## orthorhombic SrPd₅Ge₂ (space group Immm, no. 71)
ML-DFT-r2SCAN results
modulus of elasticity in shear: 43.2 GPa

## monoclinic TiMn₂NbFe₅B₄ (space group Cm, no. 8)
ML-DFT-r2SCAN results
modulus of elasticity in shear: 141 GPa